A fitted model's guesses (not calculations).

Q: What does ML-r²SCAN+rVV10 with HSE06 band edges give for the Nd_Cd defect in CdZnSe2 (cadmium zinc selenide) in Cm (remark: further charges may be stable; 4f levels left out)?
A: The (+1/0) charge transition level above the VBM is 1.82 eV.

Task: estimate the ML-r2SCAN meta-GGA result for Ni3ZrTe2Se2 in P21/m.
Answer: estimated Eg 0.00 eV

Task: estimate the ML-r2SCAN meta-GGA result for Rb3La2AuS4 (rubidium lanthanum gold sulfide) in R-3m.
Answer: estimated Eg 2.33 eV

Q: What does ML-r²SCAN+rVV10 with HSE06 band edges give for Sb(0001) in contact with LiTaO3(10−10) (lithium niobate type)?
A: The ΦBn is 1.78 eV.

Q: What does ML-r²SCAN+rVV10 give for a tetragonal Sn(100)/olivine-type BeAl2O4(101) stack (remark: this method failed a lab check)?
A: The interfacial work of separation is 0.77 J/m2.

Q: What does ML-r2SCAN meta-GGA give for Mg12AgIn3 in P4/mmm?
A: The heat of formation is -0.09 eV/atom.

Q: What does ML-r²SCAN+rVV10 with HSE06 band edges give for a cubic Mg2Sn(111)/tetragonal AgGaSe2(101) heterostructure?
A: The hole barrier from Mg2Sn into AgGaSe2 is 1.32 eV.

Task: estimate the ML-r²SCAN+rVV10 with HSE06 band edges result for P42/nmc HfO2(101) on F-43m CdTe(111)B.
Answer: hole barrier from HfO2 into CdTe -3.16 eV

Q: What does ML-r²SCAN+rVV10 give for the (010) surface of ZnI2 in Ibam?
A: The ionisation energy is 6.56 eV.

Q: What does ML-r²SCAN+rVV10 give for WSb2O8 in C2/m?
A: The mh* is 3.3 m_e.

Q: What does ML-r²SCAN with HSE06 band edges give for the Cl_O defect in Ba2GaNbO6 (barium gallium niobium oxide) in Fm-3m (remark: further charges may be stable)?
A: The (+1/0) charge transition level above the VBM is 3.99 eV.

Q: What does ML-r2SCAN meta-GGA give for an isolated Ca solute atom in Ru (ruthenium) in P63/mmc?
A: The enthalpy of solution from the pure element is 2.90 eV.

Task: estimate the ML-r2SCAN meta-GGA result for the (101) surface plane of FeCoSi (iron cobalt silicide) in Pnma.
Answer: electron work function 4.60 eV

Task: estimate the ML-r²SCAN+rVV10 result for Os(0001) on CoSi(001) (FeSi structure) (remark: this method failed a lab check).
Answer: interfacial work of separation 4.36 J/m2

Q: What does ML-r2SCAN meta-GGA give for RuTa on amorphous HfSiO4 (remark: a learned potential made the glass; this method failed a lab check)?
A: The effective work function of the metal on the dielectric is 4.29 eV.

Task: estimate the ML-r2SCAN meta-GGA result for the (411) surface plane of Sc-Ir-Zn compound Sc2Ir2Zn in Immm.
Answer: electron work function 3.73 eV

Q: What does ML-r²SCAN+rVV10 give for a neutral O vacancy in Sn3O4 in P4/mmm (O-rich)?
A: The formation enthalpy is 4.04 eV.

Task: estimate the ML model of a dielectric-dependent hybrid with spin–orbit coupling result for the junction between β-(InxGa1−x)2O3 (x = 0.125) and β-AlGaO3, pseudomorphic on β-Al0.25In0.25Ga1.5O3(010) (remark: this method failed a lab check).
Answer: electron barrier from β-In0.25Ga1.75O3 into β-AlGaO3 1.25 eV

Q: What does ML-r²SCAN+rVV10 with HSE06 band edges give for Zn on Cu's site in Cu2CdGeTe3S in Cm (remark: further charges may be stable)?
A: The (+1/0) charge transition level above the VBM is 0.74 eV.

Q: What does ML-r2SCAN meta-GGA give for amorphous Ta20.4Sc11.5O68.2 (remark: a learned potential made the glass)?
A: The DC dielectric constant is 19.4.

Q: What does ML-DD-RSH-CAM give for the Va_Te defect in CdFe2Te4 (cadmium iron telluride) in Pmn21 (remark: further charges may be stable)?
A: The (0/-1) charge transition level above the VBM is 1.14 eV.

Task: estimate the ML-r2SCAN meta-GGA result for the (100) surface of CrZr3N6 in Cmc21.
Answer: ionisation energy 4.84 eV

Task: estimate the ML-r²SCAN+rVV10 result for a cubic ScSb(100)/rhombohedral Sb2Te3(0001) stack (remark: this method failed a lab check).
Answer: interfacial work of separation 0.39 J/m2

Q: What does ML-r²SCAN with HSE06 band edges give for the Pd_P defect in InSiP3 in Pnma (in the growth that favours it most) (remark: further charges may be stable)?
A: The formation energy ΔEf with the Fermi level at the center of the bandgap is 1.78 eV.